Approximate values: calculated results with some random noise added.

The approximate DFT (r2SCAN) result for the segregation energy at the deepest site of the Ni host with Cr solute at T = 650 K is about -0.04 eV.
The predicted solute-vacancy binding energy (positive if they attract) for diffusion of the Nb<sub>Ta</sub>-V<sub>Ta</sub> complex in bcc Ta (Im-3m), using approximate DFT (r2SCAN), is about 0.0 eV.
The table lists the approximate hybrid DFT (HSE06) segregation energy (from the interior of Al0.25Ga0.75As) for oxygen substituted for arsenic at the interface of Al<sub>0.25</sub>Ga<sub>0.75</sub>As grown on GaAs(001) (sheet concentration of 1.56×10¹⁴ atoms/cm²) as about 0.0 eV.
The predicted lowest energy found relative to the nearest pair (charge 0, 4.01 Å apart) for Ga on Ge's site next to Sb on Ge's site in diamond-cubic Ge (Fd-3m), using approximate DFT (r2SCAN), is 0.48 eV.
Based on approximate DFT (r2SCAN), the migration barrier (along [0 1 0]) for Ge migration by the interstitial mechanism in YF3 (Pnma, orthorhombic, charge +4) is estimated at 2.19 eV.
Based on approximate DFT (r2SCAN), the partition energy (inside Al0.25Ga0.75N less inside GaN) for the chlorine interstitial at the interface between Al<sub>0.25</sub>Ga<sub>0.75</sub>N and the GaN(0001) substrate (sheet concentration of 2.85×10¹⁴ atoms/cm²) (remark: a nearly equal site gives another shift) is estimated at about 0.1 eV.
For the metastable transition level below conduction band (+1/0) of a hafnium–carbon defect pair (Hf<sub>In</sub>–C<sub>O</sub>) in bixbyite In<sub>2</sub>O<sub>3</sub>, approximate hybrid DFT (HSE06) yields -0.40 eV.
Approximate hybrid DFT (HSE06) | a lithium–boron defect pair (Li<sub>i</sub>–B<sub>Ga</sub>) in zinc-blende GaAs | binding energy (positive if they attract) (between neutral defects) | about 0.75 eV
We report the approximate DFT (r2SCAN) metastable transition level above valence band (0/-1) for fluorine substituting for oxygen in wurtzite BeO (P6<sub>3</sub>mc) as about 7.27 eV.
According to approximate r2SCAN+rVV10 with HSE06 band edges, the valence offset (film less substrate) for t-ZrO<sub>2</sub>(001) on a ReO3-type ScF<sub>3</sub>(100) substrate equals 1.66 eV.
In the case of an yttrium–yttrium defect pair (Y<sub>Al</sub>–Y<sub>Al</sub>) in w-AlN, the binding energy (positive if they attract) (between neutral defects) from approximate hybrid DFT (HSE06) is about -0.4 eV.
Approximate DFT (r2SCAN) transition level above valence band (-1/-3) for a vacancy–yttrium defect pair (V<sub>Ca</sub>–Y<sub>Ca</sub>) in fluorite CaF<sub>2</sub> (remark: the host may rearrange around Y_Ca–v_Ca(-3); at or just beyond a band edge in HSE06): 8.07 eV.
Applied to boron sitting on aluminum or indium sites where the In<sub>0.5</sub>Al<sub>0.5</sub>As layer meets the underlying InP(001) (sheet concentration of 1.43×10¹⁴ atoms/cm²), approximate DFT (r2SCAN) gives the segregation energy (from the interior of InP) as about -0.06 eV.
